These calculated values have been blurred a little, so none is exact

Formula  Space group  System  Functional  Remark  Result
bixbyite In2O3  -  C on O's site next to Zn on In's site  approximate HSE06  -  binding energy when E_F lies at the conduction band's bottom 1.67 eV
HfZrO4  Pc  complex of W at a Hf site and a vacancy on the O site, an ordered alloy  approximate HSE06  some electrons of W_Hf–v_O(-4) may be the host's own; some electrons of W_Hf(-3) may be the host's own  defect-pair binding energy for W_Hf(-3) + v_O(-1) → W_Hf–v_O(-4) 1.47 eV
monoclinic HfO2  P21/c  1NN complex of substitutional W on the Hf site with a vacancy on the Hf sublattice  approximate HSE06  W_Hf–v_Hf can rearrange into a lower defect; v_Hf(-4) may not be converged  binding energy of the complex formed via W_Hf(+2) + v_Hf(-4) → W_Hf–v_Hf(-2) 2.42 eV
2H-WS2  -  V_W defect adjacent to a single N atom replacing S  approximate HSE06  -  transition level above valence band (0/-1) -0.14 eV
wurtzite AlN  P63mc  nearest-neighbor pair of Ti in place of one Al atom and substitutional Sc on the Al sublattice  approximate HSE06  -  ε(+1/0) referenced to the valence band edge 3.08 eV
alpha-GaN  -  complex of a Cd atom occupying a Ga site and In at a Ga site  approximate HSE06  -  reaction energy gain for Cd_Ga(0) + In_Ga(0) → Cd_Ga–In_Ga(0) 0.12 eV
cuprite Cu2O  -  nearest-neighbor pair of an oxygen vacancy and a vacancy on the oxygen site  approximate HSE06  -  binding energy of the -1 complex -0.44 eV
orthorhombic Si2N2O  -  Si vacancy beside a missing O atom  approximate HSE06  v_O–v_Si(-3) may not be converged; v_Si(-3) may not be converged; v_Si can rearrange into a lower defect  energy gain upon v_O(0) + v_Si(-3) → v_O–v_Si(-3) 2.67 eV